Output of a DFT surrogate:

crystal  symmetry  case  theory  remark  result
SiGe (Ge fraction 0.5)/Si₀.₇₅Ge₀.₂₁₈₇₅Sn₀.₀₃₁₂₅ interface, pseudomorphic on Si₀.₃₇₅Ge₀.₆₂₅(001)  -  -  ML-HSE06+SOC  this method failed a lab check  valence-band offset (Si₀.₅Ge₀.₅ minus Si₀.₇₅Ge₀.₂₁₈₇₅Sn₀.₀₃₁₂₅) 0.11 eV
AcBOS2  P4/nmm  -  ML-r2SCAN meta-GGA  -  conduction-band effective mass 0.44 m0
NiSiYP2  Cm  -  ML-r2SCAN meta-GGA  -  ΔH_f -0.89 eV atom⁻¹
Rb₂Zr(PO₄)₂  #147  (101̄1) surface  ML-r2SCAN meta-GGA  -  γ_surf 0.48 J m-2
amorphous Fe₀.₅Cu₀.₂₉Si₀.₁₂Hf₀.₀₉  -  -  ML-r2SCAN meta-GGA  a learned potential made the glass  formation energy relative to the pure elements -0.01 eV atom⁻¹
CsCl-type NdHg (110) on orthorhombic SrHfO₃ (010), lattice match 2  -  -  ML-r2SCAN+rVV10  this method failed a lab check  work per unit area to separate the interface into two free surfaces 1.60 J m-2
AsMoTaSe₂  #160  -  ML-r2SCAN+rVV10  -  shear modulus 37.2 GPa
Mg in W at 750 K  -  -  ML-r2SCAN meta-GGA  -  ΔG_seg (bulk → GB) -0.74 eV
Sc3Hf4N8  P63/mmc  -  ML-r2SCAN meta-GGA  -  predicted bandgap energy 0.00 eV
YCu₆In₆  #71  (001) surface  an ML model of the study of adsorption in HSE06 (starting from r2SCAN's structures)  -  ΔE_H* (HSE06) -0.33 eV
MgZn4Te5  R3m  -  ML-r2SCAN+rVV10  -  conduction-band effective mass 0.137 m0
YCu2GaGe  P4/nmm  -  ML-HSE06 hybrid DFT  -  predicted bandgap energy 0.00 eV
amorphous Co63Si37 oxynitride with 44% N  -  -  ML-r2SCAN meta-GGA  a learned potential made the glass  static relative permittivity ε_r 11.4
LaMoN₃  #8  (110) surface, from the bulk band edges  ML-HSE06 hybrid DFT  -  IP 5.21 eV
Be3InFeTc15Te16  R-3m  -  ML-revTPSS  -  ΔH_f -0.13 eV atom⁻¹
La₂PdCu  #38  -  ML-r2SCAN meta-GGA  -  ΔH_f -0.49 eV atom⁻¹
La0.5Y0.5GaO3/SrSnO3 on NdInO3(001)  -  -  an ML model of a dielectric-dependent hybrid+SOC  this method failed a lab check  conduction-band offset (SrSnO₃ minus La₀.₅Y₀.₅GaO₃) -1.80 eV
Y8LuAl3GeS5  P1  -  ML-r2SCAN meta-GGA  -  intraband plasma frequency 2.64 eV
Na₂Rh₂GeSe₆  #12  -  ML-DD-r2SCANH with spin-orbit coupling  -  predicted bandgap energy 1.71 eV
rhombohedral KLaTe₂ (112̄0) on hexagonal PbI₂ (0001) [4H polytype]  -  -  ML-r2SCAN+rVV10  this method failed a lab check  work per unit area to separate the interface into two free surfaces 0.24 J m-2
Ge₂H₉Br₉O  #2  -  ML-HSE06 hybrid DFT  -  predicted bandgap energy 3.82 eV
bilayer HfNBr (space group 59)  -  -  ML-r2SCAN+rVV10  this method failed a lab check  energy per unit area required to separate the layers 0.254 J m-2
BaCoRuSi₂  #119  -  ML-r2SCAN meta-GGA  -  bulk elastic modulus 71 GPa
Cu₃Au (111)/Bi₂O₃ (010) stack  -  -  ML-r2SCAN+rVV10 with HSE06 band edges  -  barrier height Φ_Bn 1.33 eV
Sr₃GeTi₂O₉  #164  (101̄0) surface, from the bulk band edges  ML-HSE06 hybrid DFT  -  IP 7.61 eV
LaHfO  #57  -  ML-r2SCAN+rVV10  -  ΔH_f -2.03 eV atom⁻¹
BaHAsO4·H2O  Pbca  -  ML-r2SCAN meta-GGA  without LO-TO splitting  maximum zone-center phonon frequency (no LO-TO splitting) 3365 1/cm
diamond (110) covered by ErAs  -  -  ML-r2SCAN with HSE06 band edges  this method failed a lab check; 4f levels left out  barrier height Φ_Bn 4.08 eV
Y₃Mg₂Co₆Sb₃O₂₂  #2  -  ML-r2SCAN+U  -  hole effective mass 10.4 m0
amorphous SiO₂/HfO₂ with a mixed-oxide dipole layer (75% Be, 25% Hg)  -  -  ML-r2SCAN meta-GGA  a learned potential made the glass; this method failed a lab check; the HfO2 is largely crystalline  V_t shift -0.323 V
Ba₃LaYSn₃S₉  #2  (12̄0) surface, from the bulk band edges  ML-HSE06 hybrid DFT  -  IP 4.52 eV
RbCrSnS₄  #6  (102̄) surface  ML-r2SCAN+rVV10  -  IP 4.74 eV